However they are worded, all statements below give machine-learned estimates of the named method's results, not calculations or measurements. Some random noise has been added.

Surrogate r²SCAN+rVV10 predicts the interfacial work of separation for the interface between Ca(111) and C-terminated tungsten carbide-structured WC(0001) containing 8.4 atoms of Cl per square nanometre (remark: this method has passed no lab check, and failed one on pairs that react) to be 3.7 J/m^2.
For TiN(001) on TaN(101̄1) (ε-TaN type) with 7.2e14 F atoms per square centimetre trapped beneath the film (remark: not checked against measurements), the separation energy per unit area (after relaxation, impurity kept on the side that minimizes the energy) expected from surrogate DFT (r2SCAN) is 0.80 J/m^2.
Going by surrogate r²SCAN+rVV10, the work of separation after relaxation for the W(110)/bixbyite-structured Sc₂O₃(110) stack with 5.9 atoms/nm² of Ti between the layers (remark: this method failed a lab check: a work of adhesion's change between two substrates) should be 2.9 J/m^2.
Going by surrogate DFT (r2SCAN), the relaxed adhesion energy (work per area to split the interface, minimized over which surface keeps the impurity) for the RuAl(110)-on-ZrO₂(111) (baddeleyite type) interface carrying Mn impurities at 1.0e15 cm⁻² (remark: not checked against measurements) should be 2.0 J/m^2.
With exchange and correlation described by surrogate r²SCAN+rVV10, the work of separation (relaxed separated slabs minus the joined interface, per unit area, with the impurity on its preferred side) for Sn(100) bonded to B-terminated aluminium diboride-structured ScB₂(112̄1) with H at a dose of 2.9e14 cm^-2 in between (remark: this method has passed no lab check, and failed one on pairs that react) is 1.7 J/m^2.
Next is the Pt(111)/rock salt-structured LiCl(110) interface after the addition of P at a coverage of 0.73 ML (remark: this method failed a lab check: a work of adhesion's change between two substrates), where surrogate r²SCAN+rVV10 puts the work of adhesion (energy per area to part the interface into relaxed surfaces, leaving the impurity where the energy is lower) at about 0.31 J/m^2.
Our surrogate DFT (r2SCAN) estimate of the work of separation (relaxed separated slabs minus the joined interface, per unit area, with the impurity on its preferred side) for W(110) on orthorhombic perovskite-structured LaScO₃(100) with a sheet density of 3.3e14 Mg atoms per cm² between them (remark: not checked against measurements) is 0.9 J/m^2.
In the surrogate DFT (r2SCAN) description of Be(0001) on rhombohedral MoB2-structured MoB₂(101̄4) with Cl at 11.4 atoms per nm² trapped beneath the film (remark: not checked against measurements), the relaxed separation energy per unit area is 0.71 J/m^2.
With the surrogate DFT (r2SCAN) functional, the interfacial work of separation for an overlayer of TiN(001) on ZrO₂(100) (polar orthorhombic hafnia type) with a sheet density of 7.8e14 N atoms per cm² at the buried interface (remark: not checked against measurements) works out to 1.0 J/m^2.
Within the surrogate r²SCAN+rVV10 approximation, the work of separation (relaxed separated slabs minus the joined interface, per unit area, with the impurity on its preferred side) for Sb(0001) deposited over 8.8 atoms of H per square nanometre on Hf-terminated aluminium diboride-structured HfB₂(0001) (remark: this method has passed no lab check, and failed one on pairs that react) takes the value 1.2 J/m^2.
Evaluating the relaxed interfacial work of separation for the Au(111)/rock salt-structured SrO(001) junction incorporating S at an areal density of 8.3 nm^-2 (remark: this method failed a lab check: a work of adhesion's change between two substrates) with surrogate r²SCAN+rVV10 gives about 0.9 J/m^2.
